Estimated by a model fitted to DFT

According to surrogate r²SCAN+rVV10, tetragonal Ta2Se(001) grown on tetragonal dihafnium silicide (001) has a work of separation of 2 J/m². At the surrogate r²SCAN+rVV10 level, CsCl-type NdCd(111) grown on orthorhombic SrSi6N8(010) (remark: this method failed a lab check: work of separation) shows a work of separation of 1.96 J/m². According to surrogate r²SCAN+rVV10, a bismuth(0001) coating on barium fluoride (110) (remark: this method failed a lab check: a work of adhesion's change between two substrates) has a work of separation of 0.2 J/m². According to surrogate r²SCAN+rVV10, P6/mmm TiB2(10-12) on Cmcm TaB(001) has a work of separation of 4.26 J/m². According to surrogate r²SCAN+rVV10, orthorhombic Nb2B3(010) grown on fcc gold(110) has a work of separation of 3.51 J/m². According to surrogate r²SCAN+rVV10, Fm-3m DyH2(111) on P63mc GaN(10-10) (remark: this method failed a lab check: work of separation) has a work of separation of 2 J/m². At the surrogate r²SCAN+rVV10 level, double perovskite tricalcium tungstate (001) grown on tetragonal K2MgH4(001) shows a work of separation of 1.03 J/m². According to surrogate r²SCAN+rVV10, tetragonal PdHg(101) grown on cubic neodymium monoselenide (100) has a work of separation of 1.63 J/m². According to surrogate r²SCAN+rVV10, trigonal CaCd2As2(10-11) grown on hexagonal SrAgP(10-10) has a work of separation of 0.82 J/m². According to surrogate r²SCAN+rVV10, P63/mmc VP(10-10) on Pmn21 WTe2(001) has a work of separation of 0.38 J/m². At the surrogate r²SCAN+rVV10 level, P63/mcm Ta5N6(0001) on P212121 GeF2(101) (remark: this method failed a lab check: work of separation) shows a work of separation of 2.44 J/m². At the surrogate r²SCAN+rVV10 level, cubic AuZn(100) grown on tetragonal copper indium sulfide (110) (remark: this method failed a lab check: work of separation) shows a work of separation of 1.32 J/m².